Properties predicted by machine learning for real and hypothetical materials

Cd2GaBi3Pd3 (Pmmn); ML-r2SCAN meta-GGA; shear elastic modulus: 20.6 GPa
FePd3 (Cmmm), (911) surface plane; ML-r²SCAN+rVV10; vacuum work function: 4.88 eV
AlAs/Al0.8125Ga0.1875As on AlP(001); ML-HSE06 + SOC (remark: this method failed a lab check); conduction-band offset (Al0.8125Ga0.1875As minus AlAs): 0.10 eV
Cd2SnTe3 (R3m), (01-18) surface; ML-r²SCAN+rVV10; specific surface energy: 0.34 J/m^2
monolayer ZrS2 on TiS2; ML-r²SCAN+rVV10; unrelaxed work of adhesion: 0.25 J/m^2
tetragonal ZnSiAs2 (110)/cubic CoAl (110) interface; ML-r²SCAN+rVV10 (remark: this method failed a lab check); work of separation per unit area: 2.35 J/m^2
a-Zn6As5Sb12Te77 (at.%); ML-r²SCAN with HSE06's shift (remark: a learned potential made the glass; this method failed a lab check); estimated optical band gap E_g from the Tauc plot: 0.57 eV
Sc2PdPtSb2 (Pm), antimony vacancy; ML-r²SCAN with HSE06 band edges (remark: further charges may be stable); (+1/0) defect level above the top of the valence band: 0.10 eV
Pa-3 PdAs2(100) on P63/mmc Ru(0001); ML-r²SCAN+rVV10 (remark: this method failed a lab check); work of separation per unit area: 3.07 J/m^2
Pr3HfAs2Cl7 (R3m); ML-r2SCAN meta-GGA; total (electronic + ionic) dielectric constant: 17.0
PbSnO3 (R3c), (11-20) surface plane; ML-r2SCAN meta-GGA; specific surface energy: 1.07 J/m^2
rhombohedral RbTmO2 (0001)/monoclinic TaON (100) interface; ML-r²SCAN+rVV10 with HSE06 band edges (remark: 4f levels left out); valence-band offset (RbTmO2 minus TaON): 2.11 eV